Approximate values: calculated results with some random noise added.

Note on Ru in Al at 750 K: ΔE_seg (deepest site) with approximate DFT (r2SCAN) is -0.6 eV.
[approximate HSE06 (VASP, unrelaxed, k points: 4)] The segregation energy relative to the bulk for arsenic incorporated in the film on the silicon site surrounded by 6 titanium and 2 silicon atoms (site 8) in sample 1 of silicon contacted with amorphous Ti0.62Si0.38 is about -0.90 eV.
According to approximate DFT (r2SCAN), the migration barrier in all three dimensions for migration of the W interstitial in zinc-blende BAs (q = 0) (remark: In r2SCAN the search met a form with two or more host atoms on other elements' sites, 2.8 eV under the path's top) equals 3.8 eV.
Q: What is the approximate DFT (r2SCAN) lowest calculated energy vs. the NN pair (charge -1, separation 5.67 Å) for C on As's site next to N on As's site in zinc-blende GaAs (F-43m)? A: about -0.15 eV.
In the approximate hybrid DFT (HSE06) description of Pb in place of Ge or Si at the interface of Si0.5Ge0.5 on Si(001) (1.69×10¹⁴ per cm²) (remark: the alloy is an ordered stand-in), the segregation energy from bulk Si is -0.11 eV.
The approximate r²SCAN (Ansatz, on a learned potential's structure, mesh ang: 32) functional places the mean segregation energy ΔE_seg per point defect for the Si-doped Ir Σ5(310) GB (interstitial site 1) at -1.44 eV.
Turning to Cd dissolved in Co (hcp) at 400 K, the approximate DFT (r2SCAN) ΔE_seg (deepest site) amounts to -0.5 eV.
For the E_m along [0 0 1] for Ni migration by the interstitial mechanism in GeO2 (P3121, α-quartz, charge +2, unpaired electrons: 2), the approximate hybrid DFT (HSE06) value is 0.4 eV.
